Provenance: each value below was estimated by a machine-learned model emulating the named method, and none was calculated or measured. Some random noise has been added.

Note on a defect pair of a Nb substitutional on Ge and a Nb interstitial defect (Nb_{Ge}–Nbᵢ) in zinc blende Si₀.₅Ge₀.₅ (F-43m, ordered alloy): binding energy of the complex (> 0 is attractive) for neutral pair from neutral constituents with ML-predicted hybrid DFT (HSE06) is 1.9 eV.
In this work, the stepwise interstitial binding energy for interstitial manganese held at the P2V complex in diamond-cubic Ge (Fd$\bar{3}$m) (remark: all defects neutral) at the ML-predicted hybrid DFT (HSE06) level is 4.0 eV.
Modelling the Al-Cr pair (Al_Ge–Cr_Ge) in Ge with ML-predicted hybrid DFT (HSE06), one finds that the binding energy (positive if they attract) (between neutral defects) is 0.0 eV.
The ML-predicted hybrid DFT (HSE06) binding energy E$_b$ for neutral pair from neutral constituents (> 0 is attractive) for F on Si's site next to N on Ge's site in zinc-blende SiGe (F-43m, an ordered alloy) is 2.50 eV.
In ML-predicted hybrid DFT (HSE06), the E_b (neutral defects, positive = bound) associated with an Al substitutional neighboring a Ca substitutional in α-germanium is 0.95 eV.
